a V2AlC contact on AlSb(110) was studied in ML-r2SCAN with HSE06 band edges (remark: this method failed a lab check), where its electron injection barrier equals 0.76 eV. Hf2Au on Si(001), with segregated Ga was studied in ML-r2SCAN with HSE06 band edges (remark: this method failed a lab check), where its electron injection barrier equals 0.33 eV. Pt3Ga on ZnO(000-1) was studied in ML-r2SCAN with HSE06 band edges (remark: this method failed a lab check), where its electron injection barrier equals 0.17 eV. a PdCoO2 contact on Si(001), with interfacial As was studied in ML-r2SCAN with HSE06 band edges (remark: this method failed a lab check), where its electron injection barrier equals 0.24 eV. ScAs on AlN(10-10) was studied in ML-r2SCAN with HSE06 band edges (remark: this method failed a lab check), where its electron injection barrier equals 2.54 eV. Within ML-r2SCAN with HSE06 band edges, Sm on 4H-SiC(0001) (remark: this method failed a lab check; 4f levels left out) is found to have an electron injection barrier of 1.08 eV. Within ML-r2SCAN with HSE06 band edges, an YIn contact on diamond(111) (remark: this method failed a lab check) is found to have an electron injection barrier of 4.15 eV. Within ML-r2SCAN with HSE06 band edges, a PtTe2 contact on ZnO(0001) (remark: this method failed a lab check) is found to have an electron injection barrier of -0.53 eV. Within ML-r2SCAN with HSE06 band edges, a TaAl3 contact on SiGe(001) (remark: this method failed a lab check) is found to have an electron injection barrier of 0.55 eV. a HfPd3 contact on InGaAs2(001) was studied in ML-r2SCAN with HSE06 band edges (remark: this method failed a lab check), where its electron injection barrier equals 0.02 eV. Within ML-r2SCAN with HSE06 band edges, a Mo8P5 contact on ZnTe(001) (remark: this method failed a lab check) is found to have an electron injection barrier of 1.38 eV. an IrO2 contact on SiGe(110) was studied in ML-r2SCAN with HSE06 band edges (remark: this method failed a lab check), where its electron injection barrier equals 0.64 eV. Within ML-r2SCAN with HSE06 band edges, ZrW2 on InGaP2(001) (remark: this method failed a lab check) is found to have an electron injection barrier of 0.67 eV. Within ML-r2SCAN with HSE06 band edges, a Zr2Rh contact on AlGaAs2(110) (remark: this method failed a lab check) is found to have an electron injection barrier of 0.70 eV. Within ML-r2SCAN with HSE06 band edges, an Au2Bi contact on H-terminated diamond(111) (remark: this method failed a lab check) is found to have an electron injection barrier of 4.76 eV. Within ML-r2SCAN with HSE06 band edges, a PtBi contact on AlGaN2(0001) (remark: this method failed a lab check) is found to have an electron injection barrier of 1.63 eV. a MoNi4 contact on Si(111), with interfacial Te was studied in ML-r2SCAN with HSE06 band edges (remark: this method failed a lab check), where its electron injection barrier equals 0.37 eV. Within ML-r2SCAN with HSE06 band edges, an Au3Cu contact on ZnO(000-1) (remark: this method failed a lab check) is found to have an electron injection barrier of 0.94 eV. Within ML-r2SCAN with HSE06 band edges, VSn2 on Ge(110) (remark: this method failed a lab check) is found to have an electron injection barrier of 0.69 eV. Within ML-r2SCAN with HSE06 band edges, a PdSn contact on AlGaSb2(110) (remark: this method failed a lab check) is found to have an electron injection barrier of 0.47 eV. Within ML-r2SCAN with HSE06 band edges, a TaPd2 contact on InP(110) (remark: this method failed a lab check) is found to have an electron injection barrier of 0.33 eV. Within ML-r2SCAN with HSE06 band edges, a Ni3Si contact on 3C-SiC(001) (remark: this method failed a lab check) is found to have an electron injection barrier of 0.64 eV. an YRh contact on AlGaN2(0001) was studied in ML-r2SCAN with HSE06 band edges (remark: this method failed a lab check), where its electron injection barrier equals 1.29 eV. an ErAu2 contact on SiGe(001) was studied in ML-r2SCAN with HSE06 band edges (remark: this method failed a lab check; 4f levels left out), where its electron injection barrier equals 0.41 eV. Within ML-r2SCAN with HSE06 band edges, an Ir2Si contact on AlSb(001) (remark: this method failed a lab check) is found to have an electron injection barrier of 0.99 eV. a Sc5Si3 contact on AlGaN2(000-1) was studied in ML-r2SCAN with HSE06 band edges (remark: this method failed a lab check), where its electron injection barrier equals 1.69 eV. an Y2Au contact on β-Ga2O3(100) was studied in ML-r2SCAN with HSE06 band edges (remark: this method failed a lab check), where its electron injection barrier equals 0.06 eV. Within ML-r2SCAN with HSE06 band edges, MgPd on Si(111), with segregated S (remark: this method failed a lab check) is found to have an electron injection barrier of 0.52 eV. Within ML-r2SCAN with HSE06 band edges, AuPb3 on GaAs(001) (remark: this method failed a lab check) is found to have an electron injection barrier of 0.85 eV. a MnAs contact on GaN(0001) was studied in ML-r2SCAN with HSE06 band edges (remark: this method failed a lab check), where its electron injection barrier equals 0.88 eV. Within ML-r2SCAN with HSE06 band edges, TiAl3 on F-terminated diamond(111) (remark: this method failed a lab check) is found to have an electron injection barrier of 0.65 eV. Within ML-r2SCAN with HSE06 band edges, an Au3Zn contact on InAlAs2(001) (remark: this method failed a lab check) is found to have an electron injection barrier of 0.72 eV.